Output of a DFT surrogate for known or invented materials.

When the cubic LuS(100)/orthorhombic ScAlO3(110) contact is calculated with ML-r2SCAN+rVV10 with HSE06 band edges (remark: this method failed a lab check), the φBn is 1.8 eV.